Machine-learning estimates, not calculations

Task: estimate the ML-estimated r2SCAN+rVV10 result for HoS(100) (Fm-3m) on AlNbO4(20-1) (C2/m) (remark: this method failed a lab check: work of separation).
Answer: W_sep 0.9 J/m^2

Task: estimate the ML-estimated r2SCAN+rVV10 result for Zr(10-10) (P6_3/mmc) on Ni(111) (Fm-3m).
Answer: W_sep 4.3 J/m^2

Q: What does ML-estimated r2SCAN+rVV10 give for LaRh(010) (Cmcm) on Ca2Si(001) (Pnma) (remark: this method failed a lab check: work of separation)?
A: The W_sep is 1.2 J/m^2.

Q: What does ML-estimated r2SCAN+rVV10 give for Bi2Ru2O7(100) (Fd-3m) on Cu(100) (Fm-3m)?
A: The W_sep is 1.7 J/m^2.

Q: What does ML-estimated r2SCAN+rVV10 give for P63/mmc Tc(0001) on Im-3m Ta(110)?
A: The W_sep is 5.3 J/m^2.

Q: What does ML-estimated r2SCAN+rVV10 give for Ir(110) (Fm-3m) on LaMg(110) (Pm-3m)?
A: The W_sep is 4.6 J/m^2.

Q: What does ML-estimated r2SCAN+rVV10 give for NaBr(110) (Fm-3m) on SrCuAs(10-10) (P6_3/mmc)?
A: The W_sep is 0.4 J/m^2.

Task: estimate the ML-estimated r2SCAN+rVV10 result for Ga(100) (Cmce) on HfRu(110) (Pm-3m).
Answer: W_sep 3 J/m^2